Machine-learning estimates, not calculations

Compound & Functional & Remark & Result \\
\hline
V$_3$Si(110) [Pm$\bar{3}$n] on Cu(100) [Fm$\bar{3}$m] & ML-estimated r2SCAN+rVV10 & - & interface separation energy 3.85 J/m^2 \\
YAg(111) [Pm$\bar{3}$m] on TbNiSb(110) [F$\bar{4}$3m] & ML-estimated r2SCAN+rVV10 & this method failed a lab check: work of separation & interface separation energy 2.24 J/m^2 \\
In(101) [I4/mmm] on MgPd(100) [Pm$\bar{3}$m] & ML-estimated r2SCAN+rVV10 & - & interface separation energy 2.83 J/m^2 \\
CuZn(110) on top of HfO$_2$(001) (tetragonal zirconia structure) & ML-estimated r2SCAN+rVV10 & this method failed a lab check: a work of adhesion's change between two substrates & work of interfacial separation per unit area 0.88 J/m^2 \\
Lu(10$\bar{1}$1) [P6$_3$/mmc] on HgIn(10$\bar{1}$4) [R$\bar{3}$m] & ML-estimated r2SCAN+rVV10 & - & interface separation energy 2.57 J/m^2 \\
Zn(0001) [P6$_3$/mmc] on VTc(100) [Pm$\bar{3}$m] & ML-estimated r2SCAN+rVV10 & - & interface separation energy 3.54 J/m^2 \\
TaNi$_2$(001) [I4/mmm] on La$_2$O$_2$Se(01$\bar{1}$1) [P$\bar{3}$m1] & ML-estimated r2SCAN+rVV10 & this method failed a lab check: work of separation & interface separation energy 1.64 J/m^2 \\
P-6m2 NbN(10-11) on P4/mmm K2PdCl4(100) & ML-estimated r2SCAN+rVV10 & this method failed a lab check: work of separation & interface separation energy 1.84 J/m^2 \\
CuInSe$_2$(110) [I$\bar{4}$2d] on AlGaAs$_2$(100) [P$\bar{4}$m2] [zincblende (110)] & ML-estimated r2SCAN+rVV10 & - & interface separation energy 1.55 J/m^2 \\
Hf$_3$Te$_2$(001) [I4/mmm] on MoB(001) [I4$_1$/amd] & ML-estimated r2SCAN+rVV10 & - & interface separation energy 0.7 J/m^2 \\
I4/mmm WSi2(110) on Pnma CaTiO3(010) & ML-estimated r2SCAN+rVV10 & this method failed a lab check: work of separation & interface separation energy 1.49 J/m^2 \\
Mg(10$\bar{1}$0) [P6$_3$/mmc] on Cu$_2$MgSiSe$_4$(010) [Pmn2$_1$] & ML-estimated r2SCAN+rVV10 & this method failed a lab check: work of separation & interface separation energy 0.72 J/m^2 \\